# Estimates from a network trained on simulations (not calculations)

With ML-r²SCAN+rVV10, we obtain for Sn-Ge-Ga-O glass (cation ratio Sn:Ge:Ga = 49:31:20) (remark: a learned potential made the glass) an energy of formation of -1.75 eV per atom. Calculations on orthorhombic Np₈Mn₇In₁₆SnO₄₈ (Fddd) with ML-HSE06 yield a predicted band-gap energy of 1.95 eV. Calculations on thallium(0001) deposited on BaO-terminated cubic perovskite-type barium zirconate (001) with ML-r²SCAN+rVV10 (remark: this method failed a lab check) yield a work of interfacial separation per unit area of 0.51 J/m². Calculations on Hf₂₄.₂Al₁₆.₈O₂₉.₅N₂₉.₅ glass with ML-r²SCAN with HSE06's shift (remark: a learned potential made the glass; this method failed a lab check) yield a predicted Eg (Tauc) of 3.55 eV. Calculations on a 4H-CdBr₂(0001) [4H polytype]/hexagonal titanium diboride (0001) junction, fit 4 with ML-r²SCAN+rVV10 (remark: this method failed a lab check) yield an interface separation energy of 1.16 J/m². With ML-r2SCAN, we obtain for tetragonal Ba₂Mg₂Al₄NiAg (I4/mmm) an enthalpy of formation of -0.22 eV per atom. With ML-r2SCAN, we obtain for monoclinic BiInO₃ (bismuth indate) (Cc) a hole eff. mass of 3.8 m_e. Calculations on C20H18 (C2) with ML-r²SCAN+rVV10 yield a hole eff. mass of 5.3 m_e. Calculations on Ni2Al2Ge2O9 (P-3c1) with ML-r²SCAN+U and HSE06 yield a static dielectric constant of 9.9. With an ML model of the study of adsorption in HSE06 (starting from r²SCAN's structures), we obtain for a (102)-oriented orthorhombic ZrMg₃Au₂ surface (Pmc2₁) a HSE06 adsorption energy of O of -2.53 eV. With ML-r2SCAN, we obtain for Al2SeO6 (P321) a directionally averaged lattice thermal conductivity κl at 300 K for a monoisotopic composition (Peierls–Boltzmann equation, r2SCAN) of 19.3 W/mK. Calculations on Ga2AlAs3 (C2221) with ML-r²SCAN+rVV10 yield a K0 of 76 GPa. Calculations on Ge2SbAs5P6 (P21) with ML-r²SCAN+rVV10 yield a predicted band-gap energy of 1.07 eV. With ML-r2SCAN, we obtain for crystalline HfNbN2 on amorphous ZrO2 (remark: a learned potential made the glass; this method failed a lab check) an effective work function (EWF) of 3.82 eV. Calculations on tetragonal CuTePdAs (P4/mmm) with ML-r2SCAN yield an enthalpy of formation of -0.08 eV per atom. With ML-r²SCAN+rVV10, we obtain for Zn7In8Sn5Ge2N22 (Cc) a hole eff. mass of 1.34 m_e.